Machine-learning estimates for possibly hypothetical materials

Calculations on Nb3Ru on amorphous HfO2 with 4.5 O/nm² between them with ML-r2SCAN (remark: a learned potential made the glass; this method failed a lab check) yield an effective work function of 4.1 eV.
Calculations on Cr on Sc's site in Sc3GaTe6 (Cmc21) with ML-HSE06 (remark: further charges may be stable) yield a transition level above valence band (+1/0) of 0.0 eV.